Estimates for ideal, clean interfaces

We ran ML-r2SCAN+rVV10 on a NiSi(111) (Pnma)/Cs2SnCl6(110) (Fm-3m) junction (remark: this method failed a lab check: work of separation) and found that its work of separation is 0.92 J/m².

When a film of Co(0001) on RuO2(101) (rutile type) is calculated with ML-r2SCAN+rVV10 (remark: this method has passed no lab check, and failed one on pairs that react), the work of separation is 3.03 J/m².

When an Ac(100) (Fm-3m)/Hf(0001) (P63/mmc) junction is calculated with ML-r2SCAN+rVV10, the work of separation is 2.31 J/m².

We ran ML-r2SCAN+rVV10 on a KBr(100) (Fm-3m)/TlF(100) (Pbcm) junction and found that its work of separation is 0.22 J/m².

When a Ni2In3(10-10) (P-3m1)/AgInS2(110) (I-42d) junction is calculated with ML-r2SCAN+rVV10 (remark: this method failed a lab check: work of separation), the work of separation is 1.48 J/m².

When a ScB2(10-11) (P6/mmm)/NbPd3(101) (I4/mmm) junction is calculated with ML-r2SCAN+rVV10, the work of separation is 3.97 J/m².

We ran ML-r2SCAN+rVV10 on a TiO(20-1) (C2/m)/CuAl(11-2) (C2/m) junction and found that its work of separation is 2.13 J/m².

When a NbRu(110) (P4/mmm)/Y4C5(010) (Pbam) junction is calculated with ML-r2SCAN+rVV10, the work of separation is 3.92 J/m².

We ran ML-r2SCAN+rVV10 on Pnnm Pd2B(010) on Fd-3m SrPd2(110) and found that its work of separation is 3.08 J/m².

When Pa-3 CuS2(100) on Fm-3m ZrN(100) is calculated with ML-r2SCAN+rVV10, the work of separation is 2.08 J/m².

We ran ML-r2SCAN+rVV10 on a film of Ir(111) on TaB(111) (CrB type) (remark: this method has passed no lab check, and failed one on pairs that react) and found that its work of separation is 5.25 J/m².

When a Mo5Ge3(101) (I4/mcm)/MoO2(010) (P21/c) junction is calculated with ML-r2SCAN+rVV10, the work of separation is 2.11 J/m².

We ran ML-r2SCAN+rVV10 on a film of Rh(001) on W2C(111) (ζ-Fe2N type) (remark: this method has passed no lab check, and failed one on pairs that react) and found that its work of separation is 4.93 J/m².

We ran ML-r2SCAN+rVV10 on a Bi(01-12) (R-3m)/YPO4(110) (I41/amd) junction (remark: this method failed a lab check: work of separation) and found that its work of separation is 0.29 J/m².

We ran ML-r2SCAN+rVV10 on a TlAgTe(100) (Pnma)/GeAsSe(001) (Pnna) junction and found that its work of separation is 0.28 J/m².

When a HfSiO4(100) (I41/amd)/K2Te(111) (Fm-3m) junction is calculated with ML-r2SCAN+rVV10, the work of separation is 0.29 J/m².

We ran ML-r2SCAN+rVV10 on a film of TiAl(101) on GeO2(101) (rutile structure) (remark: this method failed a lab check: a work of adhesion's change between two substrates) and found that its work of separation is 5.02 J/m².

We ran ML-r2SCAN+rVV10 on P-31m Ta2N(0001) on P42/mnm CoGa3(111) and found that its work of separation is 4.14 J/m².

We ran ML-r2SCAN+rVV10 on a GeTe(100) (Fm-3m)/Bi2O3(010) (P21/c) junction and found that its work of separation is 0.34 J/m².

We ran ML-r2SCAN+rVV10 on a TiH2(101) (I4/mmm)/HfSiO4(110) (I41/amd) junction (remark: this method failed a lab check: work of separation) and found that its work of separation is 0.95 J/m².

When a SrMg2N2(10-11) (P-3m1)/Ge(111) (Fd-3m) junction is calculated with ML-r2SCAN+rVV10, the work of separation is 1.09 J/m².

When I4/mmm NbGa3(001) on Pm-3m LaMg(110) is calculated with ML-r2SCAN+rVV10, the work of separation is 2.41 J/m².

When a ZrTe3(001) (P21/m)/RuSb2(010) (Pnnm) junction is calculated with ML-r2SCAN+rVV10 (remark: this method failed a lab check: work of separation), the work of separation is 0.53 J/m².

We ran ML-r2SCAN+rVV10 on an Y2C(0001) (R-3m)/Ti2InN(10-10) (P63/mmc) junction and found that its work of separation is 1.36 J/m².

When a LaZn(110) (Pm-3m)/Hf3Ge(100) (P42/n) junction is calculated with ML-r2SCAN+rVV10, the work of separation is 2.68 J/m².

We ran ML-r2SCAN+rVV10 on a Nb2GaC(0001) (P63/mmc)/BaMg2Sb2(0001) (P-3m1) junction (remark: this method failed a lab check: work of separation) and found that its work of separation is 2.23 J/m².

When a Hf5Te4(110) (I4/m)/ScS(100) (Fm-3m) junction is calculated with ML-r2SCAN+rVV10, the work of separation is 0.95 J/m².

We ran ML-r2SCAN+rVV10 on a HgCdTe2(100) (P-4m2) [zincblende (110)]/HgCdO2(100) (C2/m) junction and found that its work of separation is 0.71 J/m².

When a Na3PaF8(110) (I4/mmm)/HfS3(001) (P21/m) junction is calculated with ML-r2SCAN+rVV10, the work of separation is 0.16 J/m².

We ran ML-r2SCAN+rVV10 on a film of Pt(001) on PtSi(111) (MnP type) (remark: this method has passed no lab check, and failed one on pairs that react) and found that its work of separation is 3.89 J/m².

When Pm-3m Cu3Au(110) on R-3m Sr3P2O8(01-12) is calculated with ML-r2SCAN+rVV10 (remark: this method failed a lab check: work of separation), the work of separation is 0.92 J/m².

When a CrO2(110) (P42/mnm)/LiBr(100) (Fm-3m) junction is calculated with ML-r2SCAN+rVV10 (remark: this method failed a lab check: work of separation), the work of separation is 0.66 J/m².